Surrogate-model predictions for possibly hypothetical materials.

According to ML-r2SCAN, Te dissolved in Rh at 600 K has a free energy of segregation to grain boundaries of -0.9 eV.

According to ML-r2SCAN, LiZn5Ti12O30 (Cm) has a formation energy of -2.9 eV/atom.

At the ML-r2SCAN+rVV10 level, BiKCs$_{2}$ (P6$_{3}$/mmc) shows a predicted band gap of 0.3 eV.

At the ML-HSE06 level, Y3Bi12IrO24 (R-3) shows a predicted band gap of 2.5 eV.

At the ML-r2SCAN+rVV10 with HSE06 band edges level, interstitial C in CdZnTe2 (P3m1) (in the growth that favours it most) (remark: further charges may be stable) shows a formation energy with Fermi level in mid gap of 4.8 eV.

According to ML-RPBE, Ru$_{2}$CrMg(211) surface (P4/mmm) has an adsorption energy of O by RPBE of -1.2 eV.

According to ML-r2SCAN with HSE06's shift, amorphous La$_{0.93}$Sc$_{0.07}$O$_{1.5}$ (remark: a learned potential made the glass; this method failed a lab check) has a predicted Tauc gap of 4.9 eV.

According to ML-r2SCAN, the Cu–Si antisite pair in Cu$_{2}$SiSe$_{3}$ (Cc) (charge: 0) has an energy to exchange two nearby atoms of 1.7 eV.